Neural-network predictions for possibly hypothetical materials (not calculations):

Within ML-r2SCAN, a (0001) slab of Cs2HfB2O6 (space group R-3m) is found to have an ionization potential of 3.25 eV.
The (10-1) surface of K4HgMo3O12 (space group C2/c) was studied in ML-r2SCAN, where its ionization potential equals 6.03 eV.
The (010) surface of CaBaGeO4 (space group Pnma) was studied in ML-r2SCAN, where its ionization potential equals 5.04 eV.
Within ML-r2SCAN, a (010) slab of ordered CaCd0.75Zn0.25Hf2Se6 (space group Pm) is found to have an ionization potential of 5.82 eV.